According to ML-r2SCAN+rVV10 with HSE06 band edges, Sn on As's site in Sr3As4 (Fdd2) (remark: further charges may be stable) has an acceptor ionization energy (1-/0) of 0.64 eV. According to ML-r²SCAN, Ru and Nb on each other's sites in NbV2Ru (P4/mmm) (charge: 0) has an energy required to interchange two atoms on nearby lattice sites of 0.47 eV. At the ML-r2SCAN on a learned potential's paths level, O migration by the vacancy mechanism in AlVO4 (C2/m) (charge: -2, path: the easiest) shows a migration energy ΔE_m of 0.65 eV. According to ML-r2SCAN with HSE06's shift, a-Hf–W–Ga–O (19.3 at.% Hf, 6.7 at.% W, 6.1 at.% Ga and 67.9 at.% O) (remark: a learned potential made the glass; this method failed a lab check) has a predicted optical band gap E_g from the Tauc plot of 4.19 eV.